In place of calculations or measurements, all entries below give a machine-learned model's estimate of what the named method would yield. Some random noise has been added.

Next is the W–vacancy complex (W_Hf–V_Zr) in HfZrO4 (Pc, chemically ordered alloy), where surrogate hybrid DFT (HSE06) puts the binding energy (positive if they attract) (between neutral defects) at 2.88 eV.
The surrogate r2SCAN+rVV10 relaxed separation work (lower of the values for leaving the impurity on the film or on the substrate) for Pb(111) on rock salt-structured MgO(110) with carbon at an areal density of 13.4 nm^-2 between them (remark: this method failed a lab check: a work of adhesion's change between two substrates) is about 1.0 J m⁻².
What does surrogate hybrid DFT (HSE06) give for the binding energy (positive = bound) for neutral pair from neutral constituents of As$_{O}$-Ag$_{i}$ in beta-Ga$_2$O$_3$ (C2/m, no. 12)? about 1.5 eV.
The surrogate hybrid DFT (HSE06) value of the binding energy E$_b$ (> 0 is attractive) for neutral defects for the Cu-Ni pair ($\mathrm{Cu_{i}}$–$\mathrm{Ni_{Si}}$) in 4H-SiC is 3.0 eV.
In the surrogate DFT (r2SCAN) description of interstitial palladium at the interface of Pd on Si(001) (remark: an idealized interface), the segregation energy (best interface site versus semiconductor bulk, negative values favour pile-up) is about -1.6 eV.
The table lists the surrogate hybrid DFT (HSE06) binding energy (positive if they attract) (between neutral defects) for interstitial Al next to interstitial B in α-quartz SiO2 (P3221) as 2.47 eV.
For the Hf-Mn pair (Hf_i–Mn_i) in monoclinic zirconia, the pairing energy (neutral pair from neutral constituents, isolated defects minus complex) at the surrogate hybrid DFT (HSE06) level of theory is 0.1 eV.
In the surrogate DFT (r2SCAN) description of the Cu_i defect placed at the ZrW2-on-Si(110) interface (remark: an idealized interface), the interfacial dopant segregation energy is about -2.26 eV.
The Eb for neutral pair from neutral constituents (energy released on pairing) obtained with surrogate hybrid DFT (HSE06) for C at an interstitial site adjacent to F at an interstitial site in θ-Al₂O₃ is 3.7 eV.
Turning to a vacancy decorated with two Bi on adjacent substitutional sites in Ge with the Cl_i defect attached, the surrogate hybrid DFT (HSE06) attachment energy (one extra neutral interstitial joining a neutral cluster, positive if bound) amounts to 2.7 eV.
We consider selenium occupying one Si site at the boundary between SiGe(001) and a film of V3Ge (remark: an idealized interface), for which the surrogate DFT (r2SCAN) segregation energy (energy change on moving the dopant from inside the semiconductor to its most stable interface site) is -2.77 eV.
Here the solute segregation energy (energy with the dopant at its preferred interface site less that with it in the semiconductor) for interstitial gold at the Ca/Si(001) interface (remark: an idealized interface) is given by surrogate DFT (r2SCAN) as about -4.5 eV.
The surrogate hybrid DFT (HSE06) value of the binding energy of the complex for neutral defects (energy released on pairing) for Ga on Be's site next to P on O's site in wurtzite BeO (P63mc) is 5.2 eV.
Our surrogate hybrid DFT (HSE06) estimate of the pairing energy (energy cost of separating the pair) for neutral defects for Cd on Ge's site next to interstitial Pt in diamond-cubic Ge (Fd-3m) is 1.5 eV.
Within surrogate r2SCAN+rVV10, the work of separation after relaxation for a film of TiN(001) on molybdenum disilicide-structured WSi2(001) with manganese at a coverage of 1/2 ML at the interface (remark: this method has passed no lab check, and failed one on pairs that react) comes to about 4.3 J m⁻².
